| crystal | symmetry | system | method | remark | result |
|---|---|---|---|---|---|
| Fm-3m Ir(111) on I-42d CdSnAs2(110) | - | - | ML-r2SCAN+rVV10 with HSE06 band edges | this method failed a lab check | Schottky barrier Φn -0.5 eV |
| amorphous Nb21.9Y5.3Al4.1O68.8 | - | - | ML-r2SCAN+rVV10 | a learned potential made the glass | dens. 4.5 g/cm3 |
| RhPt | R-3m, no. 166 | (0001) face | ML-BEEF-vdW, on RPBE's structures | - | H adsorption energy (BEEF-vdW) -0.2 eV |
| Ni2Ga3/Ga2AsP (001) interface | - | - | ML-r2SCAN with HSE06 band edges | this method failed a lab check | Schottky barrier Φn 1.1 eV |
| amorphous Si11Sb10S37Se42 | - | - | ML-r2SCAN+D3 | a learned potential made the glass | estimated electronic band gap ignoring tail states 1.7 eV |
| AgBiSnS4 | Imma, no. 74 | - | ML-r2SCAN+rVV10 | - | shear modulus of elasticity 19 GPa |
| amorphous Si51As25Se24 | - | - | ML-r2SCAN+rVV10 | a learned potential made the glass | dens. 3.5 g/cm3 |
| crystalline Ti3HfC4 electrode on amorphous HfO2 | - | - | ML-r²SCAN | a learned potential made the glass; this method failed a lab check | effective work function of the metal on the dielectric 4.8 eV |
| TaCoNi2 | Cmcm, no. 63 | (001) face | ML-r²SCAN | - | E_ads(H) from r2SCAN -0.9 eV |
| LuW on amorphous Al2O3 | - | - | ML-r²SCAN | a learned potential made the glass; this method failed a lab check | effective work function of the metal on the dielectric 3.4 eV |
| Sr2RhIrO8 | P-1, no. 2 | - | ML-r²SCAN | - | formation enthalpy -1.6 eV atom⁻¹ |
| V (110) on top of BaF2 (110) | - | - | ML-r2SCAN+rVV10 with HSE06 band edges | - | Schottky barrier Φn 2.2 eV |
| SrRu(BO3)2 | R-3, no. 148 | - | ML-HSE | - | estimated bandgap 2.1 eV |
| amorphous La74Zr16Al10 oxide | - | - | ML-r²SCAN | a learned potential made the glass | zero-frequency dielectric constant 25 |
| Al5AgSn2S10 | P-1, no. 2 | - | ML-HSE06 with spin-orbit coupling where it matters, averaged at 300 K, over all directions | - | HSE06 mean hole effective mass mh* 1.6 m₀ |
| orthorhombic Sb2S3 (100) covered by trigonal SrMg2N2 (0001) | - | - | ML-r2SCAN+rVV10 with HSE06 band edges | - | barrier height for holes going from SrMg2N2 to Sb2S3 0.7 eV |